Rough figures, taken from calculations and perturbed at random.

When O-site C complexed with O-site S in baddeleyite-type HfO₂ (remark: C_O–S_O(+4) may not be converged; a level of C_O–S_O may be missing) is treated with approximate HSE06, the metastable (4+/3+) defect level below the bottom of the conduction band is about 2.53 eV.
For O-site C complexed with Hf-site La in ordered Hf₀.₅Zr₀.₅O₂ (Pc, No. 7, ordered arrangement of the alloy atoms), we find the approximate HSE06 metastable (2+/1+) defect level below the bottom of the conduction band to be 3.29 eV.
Within the approximate HSE06 approximation, the metastable (0/1-) defect level below the bottom of the conduction band for Ta on Hf's site next to interstitial N in monoclinic HfO2 (P21/c) (remark: Ta_Hf–N_i can rearrange into a lower defect) takes the value 1.4 eV.
Modelling O-site C complexed with Si-site Ge in alpha-quartz SiO₂ (remark: C_O–Ge_Si can rearrange into a lower defect) with approximate HSE06, one finds that the metastable (1+/0) defect level below the bottom of the conduction band is about 5.61 eV.
Using approximate HSE06, we find that the metastable (3+/2+) defect level below the bottom of the conduction band for C on O's site next to La on Hf's site in HfO2 (Pca21) is 3.23 eV.
In the case of La on Zr's site next to La on Zr's site in ZrSiO4 (I41/amd), the metastable (1+/0) defect level below the bottom of the conduction band from approximate HSE06 is 6.8 eV.
The approximate HSE06 metastable (0/1-) defect level below the bottom of the conduction band for Zr-site Mg complexed with Zr-site Si in monoclinic ZrO₂ (P2₁/c, No. 14) (remark: the host may rearrange around Mg_Zr–Si_Zr(0)) is about 3.7 eV.
The approximate HSE06 value of the metastable (2-/3-) defect level below the bottom of the conduction band for an oxygen divacancy in ordered Hf₀.₅Zr₀.₅O₂ (Pc, No. 7, ordered arrangement of the alloy atoms) is -0.1 eV.
